Machine-learning estimates, not calculations

Q: What does ML-r2SCAN+rVV10 give for cubic Laves phase MgCu2(100) covered by orthorhombic TiGe2(111)?
A: The work of separation is 2.44 J/m^2.

Q: What does ML-r2SCAN+rVV10 give for tetragonal ThOSe(001) covered by cubic CaS(100)?
A: The work of separation is 0.78 J/m^2.

Q: What does ML-r2SCAN+rVV10 give for rhombohedral RbSmS2(10-14) covered by tetragonal Sn(110) (remark: this method failed a lab check: work of separation)?
A: The work of separation is 0.59 J/m^2.

Q: What does ML-r2SCAN+rVV10 give for face-centered cubic Au(100) covered by rhombohedral Bi4Se3(0001)?
A: The work of separation is 1.1 J/m^2.

Task: estimate the ML-r2SCAN+rVV10 result for hexagonal Cr2AlC(0001) covered by cubic Cu3Au(111).
Answer: work of separation 3.85 J/m^2

Q: What does ML-r2SCAN+rVV10 give for orthorhombic ZrTe5(021) covered by hexagonal Ta4AlC3(0001)?
A: The work of separation is 2.21 J/m^2.

Q: What does ML-r2SCAN+rVV10 give for trigonal Ta2C(01-11) covered by orthorhombic NiSi(111)?
A: The work of separation is 4.43 J/m^2.

Q: What does ML-r2SCAN+rVV10 give for tetragonal Sr4As2O(001) covered by cubic SrS(100)?
A: The work of separation is 0.5 J/m^2.

Q: What does ML-r2SCAN+rVV10 give for Pm-3m YAg(110) on Pm-3m YbIn(111)?
A: The work of separation is 2.04 J/m^2.

Task: estimate the ML-r2SCAN+rVV10 result for SiO2(001) [P41212] covered by tetragonal YB4(001) (remark: this method failed a lab check: work of separation).
Answer: work of separation 3.22 J/m^2

Task: estimate the ML-r2SCAN+rVV10 result for I4/mcm W5Si3(101) on Pbcn Mo2C(010).
Answer: work of separation 5.5 J/m^2

Task: estimate the ML-r2SCAN+rVV10 result for orthorhombic ZrGe2(021) covered by orthorhombic YGe(010).
Answer: work of separation 2.04 J/m^2

Q: What does ML-r2SCAN+rVV10 give for Pm-3n V3Ge(110) on Pnma LaInO3(100) (remark: this method failed a lab check: work of separation)?
A: The work of separation is 3.13 J/m^2.

Task: estimate the ML-r2SCAN+rVV10 result for F-43m CdTe(110) on P-43m Cu3TaTe4(110).
Answer: work of separation 0.43 J/m^2

Q: What does ML-r2SCAN+rVV10 give for orthorhombic AlInN2(010) [wurtzite (10-10)] covered by orthorhombic Bi2TeO6(010)?
A: The work of separation is 1.53 J/m^2.

Q: What does ML-r2SCAN+rVV10 give for Mn5Si3-type Ti5Si3(10-10) covered by L12 VRh3(110)?
A: The work of separation is 5.64 J/m^2.

Q: What does ML-r2SCAN+rVV10 give for a Pt(111) coating on TiSi(210) (remark: this method has passed no lab check, and failed one on pairs that react)?
A: The work of separation is 4.33 J/m^2.

Q: What does ML-r2SCAN+rVV10 give for Pm-3m TbMg(100) on Pm-3m LaZn(111)?
A: The work of separation is 2.06 J/m^2.

Q: What does ML-r2SCAN+rVV10 give for orthorhombic IrSi(011) covered by tetragonal Sn(110)?
A: The work of separation is 1.85 J/m^2.

Q: What does ML-r2SCAN+rVV10 give for I4/mcm Mo2B(001) on Pm-3m SrTl(110)?
A: The work of separation is 2.29 J/m^2.

Task: estimate the ML-r2SCAN+rVV10 result for Ce(111) on ReB2(10−10) (rhenium diboride structure) (remark: this method has passed no lab check, and failed one on pairs that react).
Answer: work of separation 4.17 J/m^2

Task: estimate the ML-r2SCAN+rVV10 result for t-HfO2(001) covered by cubic BaTe(100).
Answer: work of separation 0.86 J/m^2

Task: estimate the ML-r2SCAN+rVV10 result for Pm-3m Pd3Sn(111) on P63/mmc Zn(0001).
Answer: work of separation 2.03 J/m^2

Task: estimate the ML-r2SCAN+rVV10 result for a Ni(001) coating on rutile-structured GeO2(101) (remark: this method failed a lab check: a work of adhesion's change between two substrates).
Answer: work of separation 2.23 J/m^2

Q: What does ML-r2SCAN+rVV10 give for rhombohedral Cs2O(0001) covered by rhombohedral Sr2NI(0001)?
A: The work of separation is 0.26 J/m^2.

Task: estimate the ML-r2SCAN+rVV10 result for a Ni(111) coating on WO2(100) (remark: this method has passed no lab check, and failed one on pairs that react).
Answer: work of separation 2.29 J/m^2

Task: estimate the ML-r2SCAN+rVV10 result for cubic SiGe(110) covered by palmierite-type Ba3P2O8(0001).
Answer: work of separation 0.32 J/m^2

Task: estimate the ML-r2SCAN+rVV10 result for trigonal Se(10-10) covered by orthorhombic LaAsTe(001).
Answer: work of separation 0.6 J/m^2

Q: What does ML-r2SCAN+rVV10 give for Fd-3m YIr2(111) on Pmmn Cu3Ge(100)?
A: The work of separation is 3.26 J/m^2.

Q: What does ML-r2SCAN+rVV10 give for monoclinic Pd7Se2(001) covered by hexagonal Hf(0001)?
A: The work of separation is 4.33 J/m^2.

Task: estimate the ML-r2SCAN+rVV10 result for Pnma Nb2C(100) on C2/c Pd5B2(201).
Answer: work of separation 3.87 J/m^2

Task: estimate the ML-r2SCAN+rVV10 result for cubic Ge(110) covered by orthorhombic Ti3B4(001) (remark: this method failed a lab check: work of separation).
Answer: work of separation 2.93 J/m^2